ML estimates for real and hypothetical materials.

| Compound | Method | Remark | Work of adhesion W_ad for rigid separation [J/m2] |
|---|---|---|---|
| crystalline Mg3Mo/Al2O3 interface | ML-r2SCAN | a learned potential made the glass | 2.23 |
| largely disordered HfPt on amorphous HfO2 with 7 O/nm² between them | ML-r2SCAN | a learned potential made the glass | 4.17 |
| largely disordered Pb3Mo/ZrO2 interface, with 4.5 O/nm² at the interface | ML-r2SCAN | a learned potential made the glass | 2.15 |
| Ta3Ti on amorphous HfSiO4 | ML-r2SCAN | a learned potential made the glass | 2.63 |
| crystalline WN/ZrO2 interface, with 4.5 O/nm² at the interface | ML-r2SCAN | a learned potential made the glass | 4.22 |
| BaMo/HfO2 interface, with 2 O/nm² at the interface | ML-r2SCAN | a learned potential made the glass | 2.48 |
| Ni3Al/SiO2 interface | ML-r2SCAN | a learned potential made the glass | 0.72 |
| Os3Ag/HfO2 interface | ML-r2SCAN | a learned potential made the glass | 1.12 |